Estimates, from a fitted model

# ML-estimated band gap [eV]; ML-estimated melting point [kelvins]; ML-estimated highest zone-center phonon frequency [cm-1]; ML-estimated bulk modulus [gigapascals]; ML-estimated volume per atom [Å³ per atom]
Eu2CoWS6: 0.91 1431 400 62 20.6
Ba3In2N4: 1.45 1374 540 70 20.1
Rb2VCuSb0.16S3.84: 1.80 1047 490 23 26.6
MgGeAs2: 1.49 1056 310 63 24.3
CdS0.81Se0.19: 2.22 1601 300 59 25.5
TiNiF6: 3.96 1014 660 20 12.72
Cu3BiS2.92Se0.08: 1.22 981 330 44 19.26
As0.2Te0.19Sr0.8Se0.81: 1.71 1513 230 39 29.7
Li5VO5: 3.70 1244 840 68 9.93
PtSeO: 1.02 1175 510 71 16.14
PdTiPtSe4: 0.43 1173 300 52 20.4
C4H19Cs19Hg7N4O19: 2.90 610 2400 17 20.1
Hg(GdO2)2: 3.59 1875 640 110 15.62
Zn0.97Y0.03S: 3.57 1835 330 74 20.1
Sn0.29Ge0.71O2: 4.19 1615 870 220 10.22
Zn0.95Cd0.05O: 3.07 1979 560 140 12.23